| Crystal | Space group | System | Theory | Result |
|---|---|---|---|---|
| Hf4Zr12IrRh3 | I4mm | - | ML-DFT-r2SCAN | free-carrier plasma frequency 3.15 eV |
| Bi2OTe2 | P4/nmm | (100) surface | ML-r2SCAN+U | IP 4.93 eV |